Estimates for ideal, clean interfaces

I4/mcm Ta2Ni(110) on Pm-3m ScAl3(111) | estimated r2SCAN+rVV10 | ideal work of separation (W_sep): 4.47 J/m²
Ir (111)–anti-anatase-structured Mo2N (101) interface | estimated r2SCAN+rVV10 (remark: this method has passed no lab check, and failed one on pairs that react) | separation work: 4.09 J/m²
cubic LaMg (110) on rhombohedral NaTmS2 (10-14) | estimated r2SCAN+rVV10 (remark: this method failed a lab check: work of separation) | ideal work of separation (W_sep): 1.28 J/m²
Cu (001)–zabuyelite-structured Li2CO3 (001) interface | estimated r2SCAN+rVV10 (remark: this method failed a lab check: a work of adhesion's change between two substrates) | separation work: 0.48 J/m²
TiSi2 (010) [Fddd] on tetragonal Mo3B2 (110) | estimated r2SCAN+rVV10 | ideal work of separation (W_sep): 4.32 J/m²
Fd-3m PrPt2(100) on Fm-3m La(100) | estimated r2SCAN+rVV10 | ideal work of separation (W_sep): 3.03 J/m²
CsCl-type HoRh (100) on hexagonal TaS2 (0001) | estimated r2SCAN+rVV10 | ideal work of separation (W_sep): 2.8 J/m²
Zn(0001) on C-ended W2C(110) (ζ-Fe2N structure) | estimated r2SCAN+rVV10 (remark: this method has passed no lab check, and failed one on pairs that react) | separation work: 1.96 J/m²
I4/mmm Pt2Si(100) on I41/amd BaCu2O2(001) | estimated r2SCAN+rVV10 (remark: this method failed a lab check: work of separation) | ideal work of separation (W_sep): 1.4 J/m²
tetragonal PrOBr (001) on orthorhombic perovskite BaTiO3 (100) | estimated r2SCAN+rVV10 | ideal work of separation (W_sep): 0.47 J/m²
P-43m Cu3VS4(110) on Ia-3 Ho2O3(110) | estimated r2SCAN+rVV10 | ideal work of separation (W_sep): 1.01 J/m²
Ce(111) on ZrN(001) (rock salt structure) | estimated r2SCAN+rVV10 (remark: this method has passed no lab check, and failed one on pairs that react) | separation work: 2.39 J/m²
rhombohedral PdCoO2 (01-12) on cubic CdS (100) | estimated r2SCAN+rVV10 (remark: this method failed a lab check: work of separation) | ideal work of separation (W_sep): 1.27 J/m²
F-43m BAs(110) on Ia-3 La2O3(110) | estimated r2SCAN+rVV10 | ideal work of separation (W_sep): 0.76 J/m²
P-3m1 TiSe2(0001) on Pnma YF3(010) | estimated r2SCAN+rVV10 (remark: this method failed a lab check: work of separation) | ideal work of separation (W_sep): 0.25 J/m²
orthorhombic InS (010) on trigonal Nd2O2S (0001) | estimated r2SCAN+rVV10 | ideal work of separation (W_sep): 0.76 J/m²
P63/mmc Co(0001) on Pnma GeS(100) | estimated r2SCAN+rVV10 (remark: this method failed a lab check: work of separation) | ideal work of separation (W_sep): 1.53 J/m²
TiO2 (100) [P4_2/mnm] on SiC (110) [F-43m] | estimated r2SCAN+rVV10 | ideal work of separation (W_sep): 1.6 J/m²
tetragonal SnF4 (001) on orthorhombic CaZrO3 (010) | estimated r2SCAN+rVV10 | ideal work of separation (W_sep): 0.78 J/m²
B1 NaH (100) on tetragonal Cu2ZnGeS4 (001) | estimated r2SCAN+rVV10 | ideal work of separation (W_sep): 0.74 J/m²
Nb (110)–In2O3 (0001) (corundum type) interface | estimated r2SCAN+rVV10 (remark: this method failed a lab check: a work of adhesion's change between two substrates) | separation work: 3.47 J/m²
P4/nmm TaMoN(001) on P6/mmm TaB2(10-12) | estimated r2SCAN+rVV10 | ideal work of separation (W_sep): 3.25 J/m²
cubic SrTl (111) on cubic YPt3 (111) | estimated r2SCAN+rVV10 | ideal work of separation (W_sep): 2.72 J/m²
orthorhombic PtSi (100) on hexagonal V2AlC (0001) | estimated r2SCAN+rVV10 | ideal work of separation (W_sep): 4.36 J/m²
tetragonal Ti2N (110) on cubic Nb3Pt (111) | estimated r2SCAN+rVV10 | ideal work of separation (W_sep): 4.59 J/m²
Pm-3n Nb3Pt(111) on Fm-3m MgO(100) | estimated r2SCAN+rVV10 (remark: this method failed a lab check: work of separation) | ideal work of separation (W_sep): 1.21 J/m²
zinc-blende BN (100) on tetragonal RbAlF4 (001) | estimated r2SCAN+rVV10 | ideal work of separation (W_sep): 0.41 J/m²
hexagonal LaZn5 (11-21) on hexagonal Ru7B3 (10-10) | estimated r2SCAN+rVV10 | ideal work of separation (W_sep): 3.74 J/m²
CsCl-type VTc (110) on hexagonal LiO (0001) | estimated r2SCAN+rVV10 (remark: this method failed a lab check: work of separation) | ideal work of separation (W_sep): 0.88 J/m²
hexagonal MgTe (11-20) on cubic CuCl (110) | estimated r2SCAN+rVV10 | ideal work of separation (W_sep): 0.41 J/m²
Pb(001) on MgAl2O4(001) (spinel structure) | estimated r2SCAN+rVV10 (remark: this method failed a lab check: a work of adhesion's change between two substrates) | separation work: 0.36 J/m²
I4/mmm NbGa3(112) on Fm-3m TmN(100) | estimated r2SCAN+rVV10 (remark: this method failed a lab check: work of separation) | ideal work of separation (W_sep): 1.67 J/m²